Approximate values from a learned model for known or invented materials

β-Al1.5In0.25Ga0.25O3/β-AlIn0.25Ga0.75O3 heterostructure (substrate: β-Al0.75Ga1.25O3(−201)) / an ML model of a dielectric-dependent hybrid+SOC (remark: this method failed a lab check) / Ec(second layer) - Ec(first layer): -0.4 eV
β-Al1.5In0.25Ga0.25O3/β-Al0.75Ga1.25O3 on β-In0.25Ga1.75O3(010) / an ML model of a dielectric-dependent hybrid+SOC (remark: this method failed a lab check) / Ec(second layer) - Ec(first layer): -0.2 eV
β-Ga2O3/β-Al1.25In0.5Ga0.25O3 heterostructure (substrate: β-Al0.75In0.5Ga0.75O3(010)) / an ML model of a dielectric-dependent hybrid+SOC (remark: this method failed a lab check) / Ec(second layer) - Ec(first layer): 0.5 eV
β-Al1.25In0.5Ga0.25O3/β-Al0.75In0.5Ga0.75O3 heterostructure (substrate: β-Al0.5Ga1.5O3(010)) / an ML model of a dielectric-dependent hybrid+SOC (remark: this method failed a lab check) / Ec(second layer) - Ec(first layer): -0.5 eV